# Output of a DFT surrogate for materials that may not exist

When V_N in monoclinic Ba3 Ga2 N4 [C2/c, No. 15] (at the defect's most favorable μ limit) is calculated with ML-r²SCAN with HSE06 band edges (remark: further charges may be stable), the formation energy with the Fermi level at midgap is 0.9 eV. We ran ML-r²SCAN+rVV10 on a film of Ir (001) on MoN-terminated MoN (11−20) (remark: this method failed a lab check) and found that its interfacial work of separation is 4.7 J/m². We ran ML-r²SCAN+rVV10 on SrIn2Sn3Bi2Te10 [Cmc21] and found that its effective hole mass is 0.6 m0. We ran ML-r²SCAN+rVV10 with HSE06 band edges on P6/mmm ScB2(11-20) on R-3c LaAlO3(10-14) (remark: this method failed a lab check) and found that its Schottky barrier Φn is 1.2 eV. We ran ML-r²SCAN+rVV10 on a film of K (110) on TaSi₂ (0001) (remark: this method failed a lab check) and found that its interfacial work of separation is 0.9 J/m². When the triclinic Bi1 O3 P1(001) surface [P-1, No. 2] is calculated with ML-r²SCAN+D4, the VBM depth below vacuum is 5.4 eV. When a film of Ni (001) on diamond-structured C (111) is calculated with ML-r²SCAN+rVV10 with HSE06 band edges, the Schottky barrier Φn is 4.0 eV. When VPt₃ in contact with SiGe (110) is calculated with ML-r²SCAN with HSE06 band edges (remark: this method failed a lab check), the Schottky barrier Φn is 0.8 eV. When Rh₂S₃ (100)/ZnAl₂O₄ (100) is calculated with ML-r²SCAN+rVV10 with HSE06 band edges, the valence-band edge of Rh₂S₃ above that of ZnAl₂O₄ is 2.8 eV. We ran ML-DFT-r2SCAN on amorphous (Sc₂O₃)₀.₃₃₃(SiO₂)₀.₆₆₇ (remark: a learned potential made the glass) and found that its formation energy per atom (ΔEf) is -3.3 eV/atom. We ran ML-DFT-r2SCAN on hexagonal Al3 Nb1 Sc5 [P6₃/mcm, No. 193] and found that its ΔHf is -0.3 eV/atom. We ran ML-HSE06 with spin–orbit coupling on Al₀.₉₃₇₅In₀.₀₆₂₅As/In₀.₁₈₇₅Al₀.₃₁₂₅Ga₀.₅P, pseudomorphic on AlAs₀.₂₅Sb₀.₇₅(001) (remark: this method failed a lab check) and found that its conduction-band edge of In₀.₁₈₇₅Al₀.₃₁₂₅Ga₀.₅P above that of In₀.₀₆₂₅Al₀.₉₃₇₅As is -0.2 eV.